# Predictions of a model fitted to DFT for materials that may not exist (not first-principles results)

crystal  method  remark  ideal work of separation [J m⁻²]
rhombohedral RbHoO2(0001)/monoclinic MnPS3(001)  ML-r2SCAN+rVV10  this method failed a lab check  0.3
R-3m Sb2Te3(0001) on Pmn21 Cu2HgSiS4(110)  ML-r2SCAN+rVV10  this method failed a lab check  0.3
hexagonal Ti5Si3(10-10)/cubic TiN(100)  ML-r2SCAN+rVV10  this method failed a lab check  3.0
post-perovskite CaPtO3(110)/orthorhombic LaGaO3(100)  ML-r2SCAN+rVV10  this method failed a lab check  2.6
hexagonal TiB2(10-12)/2H-AgAlO2(10-10)  ML-r2SCAN+rVV10  this method failed a lab check  2.6
R3c BiFeO3(11-20) on P-43m Cu3TaS4(110)  ML-r2SCAN+rVV10  this method failed a lab check  1.1
Fm-3m Au(100) on P-3m1 La2O2S(0001), fit 3  ML-r2SCAN+rVV10  this method failed a lab check  0.9
marcasite-type NiSb2(010)/c-BN(100)  ML-r2SCAN+rVV10  this method failed a lab check  1.2
cubic LaH2(111)/cubic ZnGa2O4(110)  ML-r2SCAN+rVV10  this method failed a lab check  2.1
γ′-Cu3Al(001)/rhombohedral RbPrSe2(10-14)  ML-r2SCAN+rVV10  this method failed a lab check  0.8
zircon-type HfSiO4(101)/cubic K2O(111)  ML-r2SCAN+rVV10  this method failed a lab check  1.9
I4/mcm KN3(112) on P6/mmm TiB2(10-11)  ML-r2SCAN+rVV10  this method failed a lab check  1.0
tetragonal CoSn2(101)/cubic CsF(100)  ML-r2SCAN+rVV10  this method failed a lab check  0.3
hexagonal LaSeF(10-10)/β′-TaRu(101)  ML-r2SCAN+rVV10  this method failed a lab check  1.4
Ia-3 Sc2O3(110) on P42/mnm NiF2(100)  ML-r2SCAN+rVV10  this method failed a lab check  1.3
cubic RbCaF3(110)/cubic Rb2O(110)  ML-r2SCAN+rVV10  this method failed a lab check  0.8
Pnma Ni3B(010) on R-3m NiBr2(0001)  ML-r2SCAN+rVV10  this method failed a lab check  1.1
orthorhombic LaRh(111)/monoclinic Cu2SnS3(010)  ML-r2SCAN+rVV10  this method failed a lab check  2.3
F-43m CdS(110) on I-42d AgGaTe2(101)  ML-r2SCAN+rVV10  this method failed a lab check  0.5
tetragonal Sn(100)/orthorhombic AlGaN2(100) [wurtzite (11-20)]  ML-r2SCAN+rVV10  this method failed a lab check  1.2
hexagonal TiSe(10-10)/OsS2(100) [Pa-3]  ML-r2SCAN+rVV10  this method failed a lab check  1.6
hexagonal AlN(10-10)/fcc Au(111)  ML-r2SCAN+rVV10  this method failed a lab check  1.8
α-V2C(111)/cubic LuS(100)  ML-r2SCAN+rVV10  this method failed a lab check  2.5
hexagonal Nb2AlC(0001)/trigonal CaZn2As2(0001)  ML-r2SCAN+rVV10  this method failed a lab check  2.7
orthorhombic YGe(001)/hexagonal AlN(10-10)  ML-r2SCAN+rVV10  this method failed a lab check  1.7
orthorhombic MoP2(111)/orthorhombic P(010)  ML-r2SCAN+rVV10  this method failed a lab check  0.9
rhombohedral NaHoS2(10-14)/cubic Ca(100)  ML-r2SCAN+rVV10  this method failed a lab check  0.9
cubic ZnSe(100)/chalcopyrite CuInTe2(001)  ML-r2SCAN+rVV10  this method failed a lab check  1.6
Cmcm ZrSi2(021) on I-42d AgInTe2(110)  ML-r2SCAN+rVV10  this method failed a lab check  0.9
rhombohedral GeTe(11-20)/tetragonal LaCuOS(102), lattice match 3  ML-r2SCAN+rVV10  this method failed a lab check  0.6
P63/mmc SrIn2P2(0001) on P42/nmc HfO2(001)  ML-r2SCAN+rVV10  this method failed a lab check  0.9
tetragonal TlInSe2(110)/cubic GaAs(100)  ML-r2SCAN+rVV10  this method failed a lab check  0.4